Machine-learning estimates, not calculations

compound	method	remark	ideal work of separation [J/m^2]
film of P4₂/n Nb₃Si(100) on R-3 Mo₃Te₄(10-11)	ML-predicted r²SCAN+rVV10	-	2.1
film of Fm-3m Co₂MnSi(110) on R-3m KHoS₂(10-14)	ML-predicted r²SCAN+rVV10	this method failed a lab check: work of separation	1.2
P6/mmm MgB2(0001) on P-6m2 WC(10-11)	ML-predicted r²SCAN+rVV10	-	4.9
P4/nmm InBi(001) on P42/nmc HfO2(001)	ML-predicted r²SCAN+rVV10	this method failed a lab check: work of separation	0.4
film of Fm-3m Au(110) on Fm-3m Co₂MnGe(110)	ML-predicted r²SCAN+rVV10	-	2.9
Fm-3m HfC(100) on Fm-3m KCl(100)	ML-predicted r²SCAN+rVV10	this method failed a lab check: work of separation	0.3
film of Cmcm ZrSi₂(010) on Fm-3m ThSe(100)	ML-predicted r²SCAN+rVV10	-	2.3
film of Fd-3m Bi₂Ir₂O₇(111) on P6₃/mmc InSe(0001)	ML-predicted r²SCAN+rVV10	this method failed a lab check: work of separation	0.3
P4/mmm SrNb4O6(001) on P63/mmc Hf2S(0001)	ML-predicted r²SCAN+rVV10	-	2.5
film of P-43m Cu₃NbS₄(100) on Fm-3m YN(100)	ML-predicted r²SCAN+rVV10	-	1.1
film of P6₃/mmc Ti₂AlC(0001) on P4/mbm RbAlF₄(001)	ML-predicted r²SCAN+rVV10	this method failed a lab check: work of separation	0
Pbcn V2C(110) on P63/mmc Os(0001)	ML-predicted r²SCAN+rVV10	-	5.6